YVO4(100) with a hexagonal Si3N4(0001) overlayer by ML-r2SCAN+rVV10 with HSE06 band edges => valence offset (film less substrate) 2.68 eV
SnCl (space group R-3m, rhombohedral), (0001)-oriented surface by ML-r2SCAN meta-GGA => ionization energy 6.01 eV
amorphous Si51Sr49 oxynitride with 45% N by ML-r2SCAN+rVV10 (remark: a learned potential made the glass) => Young's modulus 86 GPa
CdZnSe2 (space group P-4m2), Li on Zn's site by ML-r2SCAN+rVV10 with HSE06 band edges (remark: further charges may be stable) => transition level above valence band (0/-1) 0.06 eV
ZrSc3N4 (space group Pm-3m, cubic) by ML-r2SCAN meta-GGA => mean linear thermal expansion at 300 K 6.9 ppm/K
1L-BiOBr supported on Tl(10-10) by ML-r2SCAN+rVV10 => unrelaxed work of separation 0.31 J/m²
SrTcO3 (space group C2/c, monoclinic), (1 1 0)-oriented surface, from the bulk band edges by ML-HSE06 hybrid DFT => ionization energy 4.78 eV
Tm2CuB4O10 (space group P2_1/c, monoclinic), temperature: 300 by ML-r2SCAN meta-GGA => mean lattice thermal conductivity with one isotope of each element at 300 K by the Boltzmann equation in r2SCAN 7.9 W/(m K)
AlSn on amorphous ZrO2 with 4.5 O/nm² between them by ML-r2SCAN meta-GGA (remark: a learned potential made the glass) => unrelaxed work of separation 3.15 J/m²
Cd3ZnTe4 (space group P63mc) by ML-HSE06 with spin-orbit coupling => estimated band gap 1.51 eV
ZnO-GeO2-In2O3-Ga2O3 glass (molar ratio 48.8:34.9:10.5:5.8) by ML-r2SCAN meta-GGA (remark: a learned potential made the glass) => static dielectric constant 11.9
Ag(001)/ScPO4(100) (zircon type) stack by ML-r2SCAN+rVV10 with HSE06 band edges => electron barrier 1.83 eV